Machine-learning estimates, not calculations

wurtzite ZnO in P63mc, complex of iron at a zinc site and a Ti_Zn substitution | ML-predicted HSE06 | energy released by the reaction Fe_Zn(0) + Ti_Zn(+1) → Fe_Zn–Ti_Zn(+1): 0.16 eV
rhombohedral LaAlO3, Mo_Al-Sr_La pair | ML-HSE06 | binding energy in the neutral charge state: 4.03 eV
alpha-quartz SiO2 in P3221, N occupying one O site immediately neighbouring an extra C atom between lattice sites | estimated HSE06 | fixed-charge binding energy for N_O(0) + C_i(+1) → N_O–C_i(+1): 3.98 eV
cubic InP in F-43m, nearest-neighbour pair of an interstitial Cr atom and Sn on the In sublattice | ML-HSE06 | complex binding energy, Sn_In(+1) + Cr_i(+1) → Sn_In–Cr_i(+2): -0.31 eV
4H-SiC, substitutional Al on the Si sublattice paired with Bi in place of one C atom | ML-predicted HSE06 (remark: shallow levels aren't counted) | 0/-2 level below the conduction band minimum: 0.05 eV
monoclinic HfO2, Ba-on-Hf substitution with Be on the Hf sublattice as its nearest neighbour | estimated HSE06 (remark: shallow levels aren't counted) | transition level above valence band (-2/-3): 2.67 eV
zinc-blende GaAs in F-43m, nearest-neighbour pair of Zn substituting for Ga and substitutional Ti on the Ga site | surrogate HSE06 (remark: shallow levels aren't counted) | 0/-1 thermodynamic level (from VBM): 0.97 eV
C-type Y2O3, gallium replacing an yttrium atom paired with a Na_i interstitial | ML-predicted HSE06 (remark: shallow levels aren't counted) | transition level below conduction band (+1/-1): 0.97 eV
zinc-blende GaP, Al substituting for Ga paired with interstitial Cl | surrogate HSE06 | pair binding energy (Al_Ga(0) + Cl_i(-1) → Al_Ga–Cl_i(-1)): 0.32 eV
rock-salt MgO, V_Mg-Co_i complex | ML-predicted HSE06 | binding energy of the pair in charge state +1: 3.89 eV
zinc-blende GaSb in F-43m, Sn substituting for Ga and the Be_Ga substitutional defect side by side | ML-HSE06 | binding energy (positive if they attract) (Be_Ga(-1) + Sn_Ga(+1) → Be_Ga–Sn_Ga(0)): 0.25 eV
β-Si3N4, Ge on Si's site next to Li on Si's site | ML-estimated HSE06 (remark: shallow levels aren't counted) | position of the 0/-1 level above the VBM: 0.89 eV
wurtzite AlN, interstitial O next to Li substituting for Al | surrogate HSE06 | pair binding energy (Li_Al(+1) + O_i(+1) → Li_Al–O_i(+2)): 1.61 eV
tetragonal rutile SnO2, F on O's site next to Ti on Sn's site | ML-estimated HSE06 (remark: shallow levels aren't counted) | transition level above valence band (+2/+1): 0.06 eV
CaF2, Mo_int, q = 0, fluorite-type | surrogate r2SCAN | long-range migration barrier: 1.51 eV
BN in P63/mmc, migration of interstitial Ru, hexagonal, charge 0 | estimated r2SCAN | migration barrier: 0.36 eV
WSe2 in P63/mmc, B migration by the interstitial mechanism, bulk 2H, charge +3 | ML-predicted r2SCAN | migration barrier: 1.03 eV
HfZrO4 in Pc, iron on the zirconium site paired with tungsten substituting for zirconium, an ordered alloy | ML-predicted HSE06 | binding energy (positive if they attract) (Fe_Zr(-1) + W_Zr(+1) → Fe_Zr–W_Zr(0)): 0.62 eV
alpha-SnO in P4/nmm, complex of Mg on the Sn sublattice and the Fe-on-Sn substitution at nearest-neighbour separation | surrogate HSE06 (remark: shallow levels aren't counted) | 0/-1 thermodynamic level below the CBM: 0.33 eV
zinc-blende ZnS, nearest-neighbor pair of substitutional Te on the S sublattice and Ca at a Zn site | surrogate HSE06 (remark: shallow levels aren't counted) | ε(+2/+1) − E_V: 0.24 eV
zinc-blende CdTe in F-43m, B on Cd's site next to Sn on Cd's site | ML-predicted HSE06 | energy released by the reaction B_Cd(+1) + Sn_Cd(0) → B_Cd–Sn_Cd(+1): 0.28 eV
argutite (GeO2), La_Ge-Sc_Ge complex | ML-HSE06 | binding energy for La_Ge(+1) + Sc_Ge(+1) → La_Ge–Sc_Ge(+2): 1.08 eV
diamond-cubic Ge in Fd-3m, vacant Ge site next to one Cl atom in an interstitial position | ML-estimated HSE06 (remark: shallow levels aren't counted) | E(-1/-2) − E_VBM: 0.56 eV
wurtzite GaN, first-neighbour pair formed by Mo on the Ga sublattice and a single Ta atom replacing Ga | estimated HSE06 (remark: shallow levels aren't counted) | +1/0 ionization level above the VBM: 2.96 eV
AlAs in F-43m, mobile interstitial S, q = -2, zinc-blende | ML-estimated r2SCAN | migration barrier: 1.14 eV
zinc-blende SiGe, In on Ge's site next to interstitial O, an ordered alloy | ML-predicted HSE06 | pair binding energy for a Fermi level at the conduction band's bottom: 0 eV
ZrSiO4 in I41/amd, one Ti atom in place of a host Zr atom immediately neighbouring one P atom in place of a host O atom | ML-estimated HSE06 (remark: shallow levels aren't counted) | +5/+3 level relative to the VBM: 1.53 eV
alpha-Al2O3, Mg at an Al site beside Be replacing an Al atom | estimated HSE06 | binding energy with the Fermi level at the conduction band's bottom: -0.45 eV
2H-WS2 in P63/mmc, Mg_W substitutional defect as a nearest neighbour of one C atom in place of a host W atom | estimated HSE06 (remark: shallow levels aren't counted) | transition level above valence band (0/-1): 0.41 eV
InGaZnO4 in P2/m, Cd on Ga's site next to La on Ga's site, an ordered alloy | ML-HSE06 | binding energy (positive if they attract) (Cd_Ga(0) + La_Ga(+1) → Cd_Ga–La_Ga(+1)): 0.33 eV
bixbyite In2O3, first-neighbour pair formed by the Co_i defect and one S atom in place of a host O atom | surrogate HSE06 (remark: shallow levels aren't counted) | +4/+2 level, VBM-referenced: 0.94 eV
diamond, substitutional Sn on the C sublattice beside a K atom occupying a C site | surrogate HSE06 | binding energy associated with K_C(-3) + Sn_C(0) → K_C–Sn_C(-3): 0.82 eV